Within ML-r2SCAN, ordered Hf0.875Zr0.125O2 (space group I-4m2, #119) is found to have a high-frequency dielectric constant ε∞ of 4.8. Within ML-r2SCAN+rVV10, amorphous Ba74Hf26 oxide (remark: a learned potential made the glass) is found to have a modulus of elasticity in tension of 48 GPa. the interface between Au(001) and B-type pentoxide-structured Nb2O5(100) was studied in ML-r2SCAN+rVV10 with HSE06 band edges, where its n-type barrier height equals 0.4 eV. Within ML-r2SCAN+rVV10 with HSE06 band edges, a film of P-4m2 HgCdTe2(100) [zincblende (110)] on F-43m InP(100), lattice match 2 is found to have a band offset VBM(HgCdTe2) − VBM(InP) of 0.4 eV. Tin incorporated on the arsenic sublattice in AlAs (aluminum arsenide) (space group F-43m, #216) was studied in ML-HSE06 (remark: further charges may be stable), where its acceptor ionization energy (0/1-) equals 0.9 eV. Within ML-r2SCAN+rVV10, Fm-3m PbTe(110) on a P-3m1 Ba3MgNb2O9(11-20) substrate (remark: this method failed a lab check) is found to have an ideal work of separation of 0.6 J m⁻². K2Sr8Te9 (space group P2/m, #10) was studied in ML-r2SCAN, where its K0 equals 29 GPa. Within ML-r2SCAN with HSE06 band edges, the HfNi2Ga/AlGaN2(10-10) contact (remark: this method failed a lab check) is found to have an n-type barrier height of 1.7 eV. Within ML-r2SCAN with HSE06 band edges, La on Sr's site in Ba2SrO3 (space group Immm) (in the growth that favours it most) (remark: further charges may be stable) is found to have a formation energy with the Fermi level at midgap of -1.7 eV. Within ML-r2SCAN+rVV10, the PtTe2–single-layer MoS2 interface is found to have a work of separation without relaxation of 0.3 J m⁻². Within ML-r2SCAN with HSE06's shift, amorphous In68Ge17Co15 oxide (remark: a learned potential made the glass; this method failed a lab check) is found to have an estimated band gap energy by the Tauc method of 2.5 eV. the interface between Al3Sc(111) and SnO2-terminated cubic perovskite-structured BaSnO3(001) was studied in ML-r2SCAN+rVV10 with HSE06 band edges, where its n-type barrier height equals -0.6 eV. Within ML-r2SCAN+rVV10, Fm-3m YP(100) on a Pm-3m Pd3Sn(100) substrate, lattice match 2 (remark: this method failed a lab check) is found to have an ideal work of separation of 2.6 J m⁻². Within ML-r2SCAN+rVV10, Pm-3m KZnF3(110) on P63/mmc Mg(10-10), fit 3 (remark: this method failed a lab check) is found to have an ideal work of separation of 1.3 J m⁻². monolayer HfSe2 on Ta2Se was studied in ML-r2SCAN+rVV10 with HSE06 band edges (remark: this method failed a lab check), where its n-type barrier height equals 0.2 eV. H2SSc2 (space group P-3m1, #164) was studied in ML-r2SCAN, where its estimated E_gap equals 0.0 eV.